Surrogate-model predictions

| compound | symmetry | system | functional | result |
|---|---|---|---|---|
| 3C-SiC | - | O_C-K_i complex | estimated HSE06 | binding energy with pair and constituents neutral -0.02 eV |
| monoclinic HfO2 | P21/c | I replacing an O atom paired with a vacant O site | surrogate HSE06 | binding energy of the pair in charge state -1 1.49 eV |